Machine-learning estimates for materials that may not exist (not calculations).

When BeGa2SnP4 in I-4 (temperature: 300) is calculated with ML-r²SCAN, the κ$_{L}$ (avg., isotopically pure, 300 K, r2SCAN-BTE) is 45 W m-1 K-1.
When the interchange of one S atom and one Cr atom in rhombohedral AgCrS$_{2}$ in R$\bar{3}$m, #166 (charge: 0) is calculated with ML-r2SCAN+rVV10, the formation energy of a close antisite pair is 6.55 eV.
When Cl in Pd at 650 K is calculated with ML-r²SCAN, the Gibbs free energy of grain boundary segregation is -0.85 eV.
When monoclinic La$_{3}$TiSn$_{2}$Sb$_{3}$O$_{18}$ in P2$_{1}$/m, #11 is calculated with ML-r2SCAN, quasi-harmonic to first order, the mean linear thermal expansion coefficient at 300 K from r2SCAN is 4.8 ppm/K.
When the (112) surface of YAu3Ga2 in Imma is calculated with ML-r²SCAN, the work function is 4.31 eV.
We ran ML-r²SCAN on the (1 1 $\bar{1}$) surface plane of monoclinic Sr$_{2}$SiO$_{4}$ in C2/c, #15 and found that its ionization potential is 4.65 eV.
We ran ML-r2SCAN+rVV10 on a-Ga$_{51}$Se$_{49}$ (remark: a learned potential made the glass) and found that its volumetric mass density is 4.76 g/cm3.
When Cs8SnSb4 in Fd-3m is calculated with ML-r²SCAN, the ΔE$_{f}$ is -0.58 eV atom⁻¹.